# Approximate values from a learned model for known or invented materials

Task: estimate the ML-r2SCAN with HSE06 band edges result for interstitial O in RbPO3 (space group P-1) (in the growth that favours it most) (remark: further charges may be stable).
Answer: formation energy with Fermi level in mid gap 2.11 eV

Q: What does an ML model of a dielectric-dependent hybrid+SOC give for the SrHfO<sub>3</sub>–PbGeO<sub>3</sub> heterointerface (substrate: Ba<sub>0.5</sub>Pb<sub>0.5</sub>TiO<sub>3</sub>(001)) (remark: this method failed a lab check)?
A: The hole barrier from the first layer into the second is -1.14 eV.

Task: estimate the ML model of a learned potential result for non-crystalline Si-Ti-Mg-O (cation ratio Si:Ti:Mg = 81:14:5).
Answer: density 2.29 g/cm³

Task: estimate the ML-r2SCAN+rVV10 result for V<sub>2</sub>GaC(0001)/PtSn(10-10) (remark: this method failed a lab check).
Answer: work of separation 3.23 J/m²

Task: estimate the ML-r2SCAN+rVV10 result for the Ru(10-11)–ML ZrS<sub>3</sub> interface.
Answer: unrelaxed work of separation 4.21 J/m²

Q: What does ML-r²SCAN give for the point defect v<sub>N</sub><sup>0</sup> in MAX-phase V<sub>2</sub>GaN (N-rich)?
A: The formation energy is 3.17 eV.

Q: What does ML-RPBE give for Sc<sub>5</sub>AsTe<sub>5</sub>(010) surface (space group C2/m, no. 12)?
A: The adsorption energy of HCOO by RPBE is -1.95 eV.

Task: estimate the ML-r2SCAN+rVV10 with HSE06 band edges result for CuZn(110) on berlinite-type GaPO<sub>4</sub>(01−12).
Answer: electron barrier 2.45 eV

Q: What does ML-r²SCAN give for YMgAl<sub>3</sub>(100) surface (space group Cmcm, no. 63)?
A: The surface energy is 1.12 J/m².

Task: estimate the ML-r2SCAN+rVV10 result for non-crystalline Ge-Se-Bi (29 at.% Se and 16 at.% Bi, balance Ge) (remark: a learned potential made the glass).
Answer: Young's modulus 43.4 GPa

Q: What does ML-r²SCAN give for amorphous Si56N29B15 at 2.877 g/cm³ (remark: a learned potential made the glass)?
A: The static dielectric constant is 15.9.

Q: What does ML-r²SCAN give for a dilute Ni solute in Mn (space group I-43m)?
A: The heat of solution from its element is -0.53 eV.

Task: estimate the ML-r²SCAN result for Na5P3H10N2 (space group Pmn21).
Answer: electronic permittivity by r2SCAN 2.96

Q: What does ML-r2SCAN+U give for NiV<sub>2</sub>O<sub>6</sub>(011) surface (space group Amm2, no. 38) (from the bulk band edges)?
A: The ionization potential is 8.51 eV.

Task: estimate the ML-r²SCAN result for Ti at infinite dilution in Ag (space group P6<sub>3</sub>/mmc, no. 194).
Answer: heat of solution from its element 0.63 eV

Q: What does ML-r2SCAN+rVV10 give for TaON(100) surface (space group Pbca, no. 61)?
A: The surface energy is 1.68 J/m².